Calculated results with some random noise added

When a pair made of titanium substituting for silicon and a missing carbon atom in 4H-silicon carbide is calculated with approximate DFT-HSE06, the (0/−1) acceptor level above the valence band is 2.19 eV.
When a pair made of a gold substitutional and an interstitial manganese atom in diamond cubic silicon is calculated with approximate DFT-HSE06 (remark: Au_Si–Mn_i(+2) may not be converged; at or just beyond a band edge in HSE06), the (+2/+1) double donor level above the valence band is 0.39 eV.
When F on O's site next to F on O's site in wurtzite BeO in P63mc is calculated with approximate DFT-HSE06 (remark: F_O–F_O(-3) may not be converged), the (−2/−3) triple acceptor level above the valence band is 8.86 eV.
We ran approximate DFT-HSE06 on a pair made of germanium substituting for lanthanum and nitrogen substituting for oxygen in hexagonal lanthanum oxide (remark: Ge_La–N_O(+6) may not be converged; Ge_La–N_O(+5) may not be converged) and found that its (+6/+5) transition level above the valence band is 1.33 eV.
When a pair made of carbon substituting for oxygen and niobium substituting for zirconium in m-zirconia is calculated with approximate DFT-HSE06 (remark: the host may rearrange around C_O–Nb_Zr(+5); C_O–Nb_Zr(+5) may not be converged), the (+5/+3) transition level above the valence band is 2.28 eV.
We ran approximate DFT-HSE06 on a pair made of nitrogen substituting for oxygen and an interstitial sodium atom in quartz (silica) in #154 and found that its (+1/0) donor level above the valence band is 1.99 eV.
When a pair made of lanthanum substituting for hafnium and strontium substituting for hafnium in HfZrO4 (HZO) in #7 (an ordered alloy) is calculated with approximate DFT-HSE06 (remark: the host may rearrange around La_Hf–Sr_Hf(-1)), the (0/−1) acceptor level above the valence band is 1.12 eV.
We ran approximate DFT-HSE06 on a pair made of an interstitial hydrogen atom and interstitial oxygen in α-alumina (remark: the host may rearrange around H_i–O_i(-3)) and found that its (−1/−3) transition level above the valence band is 6.69 eV.
We ran approximate DFT-HSE06 on a pair made of aluminum substituting for hafnium and a missing oxygen atom in monoclinic hafnium oxide in #14 and found that its (−1/−2) double acceptor level above the valence band is 5.87 eV.
When a pair made of a bismuth substitutional and a monovacancy in diamond-cubic germanium in #227 is calculated with approximate DFT-HSE06, the (0/−1) acceptor level above the valence band is 0.28 eV.
We ran approximate DFT-HSE06 on a pair made of carbon substituting for oxygen and gallium substituting for indium in bixbyite indium oxide and found that its (+4/+3) transition level above the valence band is 1.78 eV.
When germanium substituting for silicon in β-silicon nitride in #176 is calculated with approximate DFT-HSE06, the (0/−2) transition level above the valence band is 4.56 eV.
When a missing calcium atom in α-calcium fluoride is calculated with approximate DFT-HSE06 (remark: the host may rearrange around v_Ca(+1); a lower state of v_Ca(+1) may be missing; the host may rearrange around v_Ca(0)), the (+1/0) donor level above the valence band is 1.19 eV.
We ran approximate DFT-HSE06 on C on O's site next to N on O's site in beta-Ga2O3 in C2/m and found that its (+1/−1) transition level above the valence band is 2.88 eV.
When B on Mg's site next to Na on Mg's site in MgO in Fm-3m is calculated with approximate DFT-HSE06, the (−1/−2) double acceptor level above the valence band is 5.96 eV.
We ran approximate DFT-HSE06 on a pair made of carbon substituting for nitrogen and a missing nitrogen atom in wurtzite gallium nitride in #186 and found that its (+2/0) transition level above the valence band is 1.38 eV.